Estimates for ideal, clean interfaces

ML-predicted r²SCAN+rVV10 gives NbN(100) [Fm-3m]/Ag2BaSnS4(001) [I222] (remark: this method failed a lab check: work of separation) a work per unit area to separate the interface into two free surfaces of 0.9 J m⁻².
ML-predicted r²SCAN+rVV10 gives Rb2HgO2(001) [I4/mmm]/Ca2AsI(10-14) [R-3m] a work per unit area to separate the interface into two free surfaces of 0.2 J m⁻².
ML-predicted r²SCAN+rVV10 predicts that Im-3m Ta(100) on I41/a HfGeO4(001) (remark: this method failed a lab check: work of separation) has a work per unit area to separate the interface into two free surfaces of 2.9 J m⁻².
ML-predicted r²SCAN+rVV10 gives Zr5Te6(11-20) [P-3m1]/CdUO4(010) [Cmmm] (remark: this method failed a lab check: work of separation) a work per unit area to separate the interface into two free surfaces of 1.9 J m⁻².